compound & functional & remark & predicted Tauc band gap [eV] \\
\hline
Ge₀.₇₈Y₀.₂₂O₁.₈₉ glass & ML-r2SCAN with HSE06's shift & a learned potential made the glass; this method failed a lab check & 4.6 \\